Calculated results with some random noise added

Formula & Space group & Case & Method & Remark & Result \\
\hline
monoclinic hafnia & P2₁/c & W–S defect pair (W_Hf–S_O) & approximate HSE06 & a level of S_O–W_Hf may be missing & binding energy (positive if they attract) (S_O(0) + W_Hf(+2) → S_O–W_Hf(+2)) 0.19 eV \\
m-zirconium dioxide & - & Y–La defect pair (Y_Zr–La_Zr) & approximate HSE06 & - & binding energy (positive if they attract) (La_Zr(0) + Y_Zr(0) → La_Zr–Y_Zr(0)) 0.96 eV \\